{"formula": "43.9Ta2O5–41.7SrO–14.4ZnO glass (mol%)", "xc": "ML-r2SCAN+rVV10", "remark": "a learned potential made the glass", "ΔE_f [eV/atom]": -3.1}
{"formula": "tetragonal Sc5Si4N5", "sg": "P4/mmm", "xc": "ML-r²SCAN", "intraband plasma frequency [eV]": 3.9}
{"formula": "(10-1) monoclinic LiMgPtAl surface", "sg": "C2", "xc": "ML-r²SCAN", "E_vac − E_F [eV]": 3.5}
{"formula": "amorphous Al80Ti20 oxynitride with 70% N", "xc": "ML-r²SCAN", "remark": "a learned potential made the glass", "dielectric constant κ (static)": 14}